These calculated values have been blurred a little, so none is exact

## HfO2 [Pca21], Si on Hf's site next to Sr on Hf's site
approximate HSE06 results
remark: the host may rearrange around Si_Hf–Sr_Hf(0)
charge-neutral pair binding energy: 1.4 eV

## Si2N2O [Cmc21], F_O-O_N pair
approximate HSE06 results
remark: the host may rearrange around F_O(0)
binding energy, neutral complex from neutral partners: 3.73 eV

## B4 ZnO, zinc vacancy beside silicon replacing a zinc atom
approximate HSE06 results
binding energy, neutral complex from neutral partners: 5.46 eV

## monoclinic Ga2O3, Ti on Ga's site next to Zr on Ga's site
approximate HSE06 results
neutral binding energy: -0.45 eV

## bixbyite In2O3 [Ia-3], Mg on In's site next to Sn on In's site
approximate HSE06 results
remark: the host may rearrange around Mg_In(+1)
equilibrium binding energy at the host's own trapped hole's level: 0.08 eV

## BN [F-43m], C at a site normally held by N in the first coordination shell of a vacancy on the B sublattice
approximate HSE06 results
remark: C_N–v_B(-3) may not be converged; C_N–v_B can rearrange into a lower defect; v_B(-3) may not be converged
binding energy (positive if they attract) (Fermi level at the conduction band's bottom): -3.08 eV

## wurtzite GaN [P63mc], complex of P at a N site and Si substituting for Ga
approximate HSE06 results
binding energy of the complex formed via P_N(0) + Si_Ga(+1) → P_N–Si_Ga(+1): -0.03 eV

## InGaZnO4 [P2/m], missing In atom beside Zn on the Ga site, an ordered alloy
approximate HSE06 results
remark: Zn_Ga–v_In can rearrange into a lower defect
reaction energy gain for Zn_Ga(-1) + v_In(-2) → Zn_Ga–v_In(-3): -0.62 eV

## corundum (Al2O3), one Si atom in place of a host Al atom adjacent to an empty O lattice site
approximate HSE06 results
remark: Si_Al–v_O can rearrange into a lower defect
pair binding energy for a Fermi level at the valence band's top: -0.52 eV

## 4H-SiC, Ti on the Si site beside a N atom occupying a C site
approximate HSE06 results
binding energy (attraction positive) for N_C(+1) + Ti_Si(0) → N_C–Ti_Si(+1): 0.36 eV

## diamond, N substituting for C as a nearest neighbour of the O_C substitutional defect
approximate HSE06 results
reaction energy gain for N_C(0) + O_C(-1) → N_C–O_C(-1): 3.97 eV

## alpha-quartz SiO2 [P3221], nearest-neighbour configuration of Zr substituting for Si and one S atom in place of a host O atom
approximate HSE06 results
pair binding energy at total charge 0: 0.09 eV

## 2H-MoS2 [P63/mmc], N on S's site next to Ta on Mo's site
approximate HSE06 results
neutral complex dissociation energy: 0.77 eV

## bixbyite Y2O3, V_Y defect and the Si_Y substitutional defect side by side
approximate HSE06 results
remark: the host may rearrange around Si_Y–v_Y(0)
binding energy in the neutral charge state: 4.42 eV

## zinc-blende SiGe, empty Ge lattice site and an empty Ge lattice site side by side, an ordered alloy
approximate HSE06 results
remark: v_Ge–v_Ge(0) can rearrange into a lower defect; v_Ge(0) can rearrange into a lower defect
binding energy (positive if they attract) (between neutral defects): 1.57 eV

## Hf0.5Zr0.5O2 in hafnia's polar orthorhombic form, with Hf and Zr in alternate (001) planes, Ga substituting for Hf as a nearest neighbour of a single Ga atom replacing Hf
approximate HSE06 results
remark: the host may rearrange around Ga_Hf–Ga_Hf(+1); a lower state of Ga_Hf–Ga_Hf(+1) may be missing; the host may rearrange around Ga_Hf(+1)
binding energy (positive if they attract) (Fermi level at the host's own trapped hole's level): 1.62 eV

## diamond-cubic Ge [Fd-3m], Bi-on-Ge substitution and As substituting for Ge side by side
approximate HSE06 results
binding energy (Fermi level at mid-gap): 0.17 eV

## HfSiO4 [I41/amd], complex of lanthanum on the hafnium site and yttrium replacing a hafnium atom
approximate HSE06 results
equilibrium binding energy at the conduction band's bottom: -0.44 eV

## monoclinic ZrO2, Mg on Zr's site next to Sr on Zr's site
approximate HSE06 results
binding energy for Mg_Zr(-2) + Sr_Zr(-2) → Mg_Zr–Sr_Zr(-4): -0.2 eV

## 2H-WSe2 [P63/mmc], first-neighbour pair formed by a single W vacancy and an empty W lattice site
approximate HSE06 results
binding energy (positive if they attract) (between neutral defects): 2.37 eV

## silicon, Fe_i defect with the Ge_Si substitutional defect as its nearest neighbour
approximate HSE06 results
binding energy (positive if they attract) (Fermi level at the conduction band's bottom): -0.41 eV

## w-AlN, Ca at a site normally held by Al and a vacancy on the Al sublattice side by side
approximate HSE06 results
remark: the host may rearrange around Ca_Al–v_Al(-1); Ca_Al–v_Al can rearrange into a lower defect; v_Al can rearrange into a lower defect
binding energy (positive if they attract) (Ca_Al(-1) + v_Al(0) → Ca_Al–v_Al(-1)): 0.47 eV